Properties predicted by machine learning (not calculations).

We ran ML-DFT (r2SCAN) on monoclinic Fr<sub>4</sub>KReO<sub>6</sub> in C2/m and found that its effective hole mass is 6 m_0.
We ran ML-r2SCAN+rVV10 on Li2Bi8Se13 in C2/m and found that its effective hole mass is 0.6 m_0.
We ran ML-DFT (r2SCAN) on TmCuAl5O10 in P21 and found that its effective hole mass is 16 m_0.
We ran ML-DFT (r2SCAN) on rhombohedral ZnAlPSe in R3m and found that its effective hole mass is 0.6 m_0.
When trigonal AgTa<sub>3</sub>O<sub>6</sub>(SeO<sub>3</sub>)<sub>2</sub> in P-3m1 is calculated with ML-DFT (r2SCAN), the effective hole mass is 7 m_0.
We ran ML-DFT (r2SCAN) on BaNbF₆ in C2/m and found that its effective hole mass is 33 m_0.
We ran ML-r2SCAN+U on monoclinic Zn<sub>2</sub>CrMoO<sub>6</sub> in P2<sub>1</sub>/c and found that its effective hole mass is 2.5 m_0.
When Cd3Pd(H2PO3)8·4H2O in P1 is calculated with ML-r2SCAN+rVV10, the effective hole mass is 18 m_0.
We ran ML-DFT (r2SCAN) on orthorhombic RuS<sub>2</sub> (ruthenium disulphide) in Pnnm and found that its effective hole mass is 0.9 m_0.
We ran ML-r2SCAN+rVV10 on triclinic Cs<sub>4</sub>Tl<sub>3</sub>InGe<sub>4</sub>Te<sub>9</sub>Se<sub>3</sub> in P-1 and found that its effective hole mass is 1.8 m_0.
We ran ML-r2SCAN+U on CrNbO4 in P21/c and found that its effective hole mass is 5 m_0.
We ran ML-DFT (r2SCAN) on tetragonal AgPaO<sub>2</sub>S in P4mm and found that its effective hole mass is 1.0 m_0.